Q: What does ML-hybrid DFT (HSE06) give for CsK2RbCaPaCl12 in P-1?
A: The predicted band gap E_g is 2.35 eV.

Q: What does ML-hybrid DFT (HSE06) give for LiIr(SO4)2 in #12?
A: The predicted band gap E_g is 3.81 eV.

Q: What does ML-hybrid DFT (HSE06) give for ScNi2B2 in #139?
A: The predicted band gap E_g is 0.00 eV.

Q: What does ML-hybrid DFT (HSE06) give for Ba2LaHgO6 in #225?
A: The predicted band gap E_g is 0.00 eV.